Machine-learning estimates, not calculations

NaCl-type NaH(100) deposited on trigonal CaMg2Bi2(0001) by estimated r2SCAN+rVV10 => work of separation 0.56 J/m²
tetragonal TlInSe2(100) deposited on rhombohedral RbLuSe2(0001) by estimated r2SCAN+rVV10 => work of separation 0.28 J/m²
Cd(0001) on Zr-ended Zr2SnC(0001) (211 MAX structure) by estimated r2SCAN+rVV10 (remark: this method has passed no lab check, and failed one on pairs that react) => work of separation 2.65 J/m²
orthorhombic FeAl6(001) deposited on orthorhombic YGe3(010) by estimated r2SCAN+rVV10 => work of separation 2.23 J/m²
I4/mcm Ta2Ni(110) on P63/mmc Lu(10-10) by estimated r2SCAN+rVV10 => work of separation 3.92 J/m²
Fm-3m Pb(110) on Pnma YScO3(110) by estimated r2SCAN+rVV10 (remark: this method failed a lab check: work of separation) => work of separation 0.69 J/m²
trigonal Ag2BaS2(0001) deposited on orthorhombic SrCO3(101) by estimated r2SCAN+rVV10 => work of separation 0.47 J/m²
hexagonal Ta2AlC(0001) deposited on tetragonal CuInS2(101) by estimated r2SCAN+rVV10 (remark: this method failed a lab check: work of separation) => work of separation 3.36 J/m²
tetragonal MnIr(110) deposited on hexagonal Be(0001) by estimated r2SCAN+rVV10 => work of separation 4.27 J/m²
B2 NdHg(110) deposited on hexagonal BaAg5(11-21) by estimated r2SCAN+rVV10 => work of separation 1.62 J/m²
Ba(110) coating on KCl(001) by estimated r2SCAN+rVV10 (remark: this method failed a lab check: a work of adhesion's change between two substrates) => work of separation 0.22 J/m²
P63/mmc Hf(0001) on P21/c Co2Al9(101) by estimated r2SCAN+rVV10 => work of separation 4 J/m²
orthorhombic perovskite NdRhO3(001) deposited on rhombohedral NaLuS2(10-14) by estimated r2SCAN+rVV10 => work of separation 1.16 J/m²
hexagonal La(0001) deposited on cubic MgPd(100) by estimated r2SCAN+rVV10 => work of separation 3.18 J/m²
hexagonal Nb4AlC3(0001) deposited on cubic SrF2(110) by estimated r2SCAN+rVV10 (remark: this method failed a lab check: work of separation) => work of separation 0.5 J/m²
Fe2P-type Pd2Si(0001) deposited on hcp Er(0001) by estimated r2SCAN+rVV10 => work of separation 3.89 J/m²
TaN(10-10) [P-6m2] deposited on cubic LaRh2(100) by estimated r2SCAN+rVV10 => work of separation 2.59 J/m²
CuAu-type NbIr(100) deposited on cubic Cu3Au(100) by estimated r2SCAN+rVV10 => work of separation 3.94 J/m²
cubic Yb(111) deposited on rhombohedral LiPb(10-11) by estimated r2SCAN+rVV10 => work of separation 1.67 J/m²
cubic Yb(111) deposited on cubic ScAl3(111) by estimated r2SCAN+rVV10 => work of separation 1.96 J/m²
A15 Cr3Si(110) deposited on cubic antiperovskite Sr3BiN(110) by estimated r2SCAN+rVV10 (remark: this method failed a lab check: work of separation) => work of separation 2.31 J/m²
P-3m1 Ag2F(01-11) on Fm-3m Rb2Te(110) by estimated r2SCAN+rVV10 (remark: this method failed a lab check: work of separation) => work of separation 0.9 J/m²
cubic Si(111) deposited on orthorhombic MgTi2O5(001) by estimated r2SCAN+rVV10 => work of separation 1.7 J/m²
rutile-type IrO2(110) deposited on orthorhombic VB(010) by estimated r2SCAN+rVV10 => work of separation 4.63 J/m²